compound & symmetry & functional & highest spin moment in any atom-centred sphere [μ_B] \\
\hline
Cu2MoO6 & C2/c & ML-r2SCAN meta-GGA & 0.58 \\
SrMn3O6 & P21/c & ML-r2SCAN+U & 3.37 \\
Fe7Al(PO4)8 & P1 & ML-r2SCAN+U & 3.90 \\
Zn2NiIrO6 & P21/c & ML-r2SCAN+U & 1.61 \\
K3FePd3O8 & C2/m & ML-r2SCAN+U & 4.01 \\
Ru3B2 & P4/mbm & ML-r2SCAN meta-GGA & 0.38 \\
WIrMn2P4 & P-6m2 & ML-r2SCAN meta-GGA & 2.59 \\
Ca6CrN5 & P63/mcm & ML-r2SCAN meta-GGA & 0.85 \\
MnCd3Ga3Ni6Ge5 & P-4m2 & ML-r2SCAN meta-GGA & 3.43 \\
Sr2CoScO6 & C2/m & ML-r2SCAN+U & 1.96 \\
WNi6Pd & P4/mmm & ML-r2SCAN meta-GGA & 0.32 \\
SrCo2P2 & P-3m1 & ML-r2SCAN meta-GGA & 0.73 \\
Y4Mn2Ga6Ir7Rh11 & P2 & ML-r2SCAN meta-GGA & 3.81 \\
HfCoRhGa & F-43m & ML-r2SCAN meta-GGA & 1.44 \\
ScMn3CrAg5 & P4/mmm & ML-r2SCAN meta-GGA & 4.18 \\
Cu(IO3)(OH) & Pnma & ML-r2SCAN+rVV10 & 0.66 \\